Estimates, from a fitted model

Table. ML-estimated cell parameter a [nm].
tetragonal Pr₂Co₂Se₂O₃ [I4/mmm, No. 139] is 0.406
rhombohedral CdIn₂Sb₂(PO₄)₆ [R3̄, No. 148] is 0.84
rhombohedral CeAl₃B₄O₁₂ [R32, No. 155] is 0.87
PrZr2Au2 [P4/nmm] is 0.411
cubic NdRh₄Sn [F4̄3m, No. 216] is 0.71
MnAsCa3 [R-3] is 0.72
Ba2SnPb [F-43m] is 0.83
rhombohedral Dy₂Sn₂Au₃ [R3̄m, No. 166] is 0.556
cubic Ir₀.₈₄Ru₀.₀₆Os₀.₀₃Fe₀.₀₇ [Fm3̄m, No. 225] is 0.577
MnCuSn [P63mc] is 0.489
cubic Rh₀.₉Fe₀.₁Si [P2₁3, No. 198] is 0.615
hexagonal Sr₅Ga₅Sn [P6̄m2, No. 187] is 0.596
cubic Mg₃Ga₂H₁₂O₁₂ [Ia3̄d, No. 230] is 0.88
hexagonal Y₀.₉₆Mn₀.₀₄ [P6₃/mmc, No. 194] is 0.476
SbInAu3 [Pa-3] is 0.64
tetragonal EuLiSbF [P4/nmm, No. 129] is 0.421
cubic Cs₂SeBr₆ [Fm3̄m, No. 225] is 1.09
LaTlBr4 [I41/a] is 0.76
rhombohedral Mo₀.₆₂Nb₀.₃₈O₂ [R3m, No. 160] is 0.462
hexagonal Zr₂Al₀.₄Pb₀.₆C [P6₃/mmc, No. 194] is 0.336
tetragonal Sr₅Pd₀.₀₅Sn₂.₉₅ [I4/mcm, No. 140] is 0.91
cubic Ca₆Cu₁₆N [Im3̄m, No. 229] is 0.85
half-Heusler TmPdSb is 0.65
hexagonal Nd₀.₆Y₂.₄SiNi₀.₅S₇ [P6₃, No. 173] is 1.03